Estimated by a model fitted to DFT

Formula, Symmetry, Case, Functional, Remark, Charge-state transition level (3+/5+) referenced to the VBM [eV]
bixbyite indium oxide, Ia-3, substitutional P impurity at the In site next to a vanadium interstitial defect, ML-predicted HSE06, shallow levels aren't counted, 1.39